Estimates from a network trained on simulations for known or invented materials (not calculations):

Compound & Symmetry & Functional & Elastic constant (C66) [GPa] \\
\hline
tetragonal Zn$_{2}$RhMnLa & I$\bar{4}$m2 & ML-r²SCAN & 30.7 \\
tetragonal Pd$_{12}$VSb$_{3}$ & P4/mmm & ML-r²SCAN & 63.3 \\
monoclinic Au$_{6}$Al$_{13}$La$_{4}$Li$_{3}$Ba$_{24}$ & C2/m & ML-r²SCAN & 13.4 \\
monoclinic Ba$_{4}$Al$_{2}$Zn$_{15}$Sb$_{12}$Au$_{5}$ & Cm & ML-r2SCAN+rVV10 & 24.5 \\
orthorhombic Co$_{2}$AuPd & Cmmm & ML-r²SCAN & 91.3 \\
tetragonal Ni$_{4}$Zr$_{5}$P$_{4}$ & I4/m & ML-r²SCAN & 97.5 \\
Ca4PdAgN2 & Amm2 & ML-r²SCAN & 32.3 \\
triclinic P$_{10}$H$_{8}$ClN$_{3}$O$_{2}$ & P$\bar{1}$ & ML-r2SCAN+rVV10 & 6.2 \\
tetragonal MoCr$_{5}$Hf$_{2}$ & I4/mmm & ML-r²SCAN & 67.8 \\
tetragonal InPt$_{4}$Mg$_{5}$ & P4/mmm & ML-r²SCAN & 53.3 \\
orthorhombic Ni$_{2}$CuCo$_{2}$Hf$_{2}$La & Pmmm & ML-r²SCAN & 58.7 \\
tetragonal Sc$_{2}$Ga$_{5}$Tc$_{5}$GeMo & P$\bar{4}$ & ML-r²SCAN & 72.4 \\
orthorhombic CaSr$_{2}$As$_{4}$P$_{2}$ & Aem2 & ML-r2SCAN+rVV10 & 28.2 \\
Pt2Zn & I4/mmm & ML-r²SCAN & 58.5 \\
monoclinic DySr$_{2}$SbO$_{6}$ & P2$_{1}$/c & ML-r²SCAN & 92.2 \\
orthorhombic Ni$_{2}$TaHf$_{2}$ & Immm & ML-r²SCAN & 63.8 \\
tetragonal Pd$_{2}$IrNb$_{5}$ & I4/mmm & ML-r²SCAN & 65.3 \\
monoclinic SnNiCoHf & Cm & ML-r²SCAN & 80.9 \\
tetragonal Hf$_{2}$InP$_{2}$Pd$_{3}$Pt$_{10}$ & P4/mmm & ML-r²SCAN & 106.0 \\
triclinic Ag1 Mo2 O8 Sn1 & P-1 & ML-r²SCAN & 32.0 \\
monoclinic Au$_{4}$W$_{2}$Ta$_{5}$ & C2/m & ML-r²SCAN & 82.5 \\
monoclinic Rh$_{5}$RuZn$_{4}$Sc$_{6}$Y$_{3}$ & Cm & ML-r²SCAN & 38.8 \\
orthorhombic LiNa$_{3}$K$_{4}$Se$_{4}$ & Pnma & ML-r2SCAN+rVV10 & 14.5 \\
orthorhombic SnLiAgZr & Pmmm & ML-r²SCAN & 66.2 \\